B1 Bi2 Fr1 O5 (P1, triclinic) by ML-r2SCAN meta-GGA → vibrational free energy (50 K) 65 meV/atom
Ba1 O8 S2 V1 (C2/m, monoclinic) by ML-r²SCAN+U → vibrational free energy (50 K) 89 meV/atom
Cs2CoW2O8 (P-1) by ML-r²SCAN+U → vibrational free energy (50 K) 60 meV/atom
sodium sulphide (Fm$\bar{3}$m, cubic) by ML-r2SCAN meta-GGA → vibrational free energy (50 K) 32 meV/atom
Fe1 Sb1 Sc1 (P2$_1$, monoclinic) by ML-r2SCAN meta-GGA → vibrational free energy (50 K) 30 meV/atom
Hg1 La2 Se4 (Fd$\bar{3}$m, cubic) by ML-r²SCAN+rVV10 → vibrational free energy (50 K) 18 meV/atom
La2AgInS5 (Pnma) by ML-r2SCAN meta-GGA → vibrational free energy (50 K) 30 meV/atom
La1 Rh3 Tc2 (P6/mmm, hexagonal) by ML-r2SCAN meta-GGA → vibrational free energy (50 K) 25 meV/atom
Ga1 Nd3 O6 (I4$_1$/amd, tetragonal) by ML-r2SCAN meta-GGA → vibrational free energy (50 K) 57 meV/atom
Ba1 Ge1 S5 Sr3 (P$\bar{4}$, tetragonal) by ML-r²SCAN+rVV10 → vibrational free energy (50 K) 28 meV/atom
La1 Mg1 O6 Sr1 Ta1 (P2$_1$, monoclinic) by ML-r2SCAN meta-GGA → vibrational free energy (50 K) 61 meV/atom
As1 Fe1 O5 Sr1 (C2/c, monoclinic) by ML-r²SCAN+U → vibrational free energy (50 K) 68 meV/atom
Ca2 Mg1 N1 P1 (P2$_1$/m, monoclinic) by ML-r2SCAN meta-GGA → vibrational free energy (50 K) 49 meV/atom
Cs1 Lu1 S2 (R$\bar{3}$m, rhombohedral) by ML-r²SCAN+rVV10 → vibrational free energy (50 K) 28 meV/atom
Co1 La1 O5 Sr2 (Fmmm, orthorhombic) by ML-r²SCAN+U → vibrational free energy (50 K) 49 meV/atom
Ba1 O5 Sr2 Ti1 (Immm, orthorhombic) by ML-r2SCAN meta-GGA → vibrational free energy (50 K) 51 meV/atom
bismuth tetroxide (P$\bar{1}$, triclinic) by ML-r2SCAN meta-GGA → vibrational free energy (50 K) 54 meV/atom
K2 Na2 O4 Zr1 (C2/m, monoclinic) by ML-r2SCAN meta-GGA → vibrational free energy (50 K) 49 meV/atom
F2 O2 Tl1 (P2$_1$/c, monoclinic) by ML-r²SCAN+rVV10 → vibrational free energy (50 K) 47 meV/atom
Cs2NaRhCl6 (Fm-3m) by ML-r2SCAN meta-GGA → vibrational free energy (50 K) 27 meV/atom
Cl1 Ra1 Sc1 Se2 (P4/mmm, tetragonal) by ML-r2SCAN meta-GGA → vibrational free energy (50 K) 23 meV/atom
Mo3 N6 Y2 (P$\bar{6}$2m, hexagonal) by ML-r2SCAN meta-GGA → vibrational free energy (50 K) 73 meV/atom
TiCoSi (Pnma) by ML-r2SCAN meta-GGA → vibrational free energy (50 K) 50 meV/atom
Ba3 O7 Sn2 (I4/mmm, tetragonal) by ML-r2SCAN meta-GGA → vibrational free energy (50 K) 51 meV/atom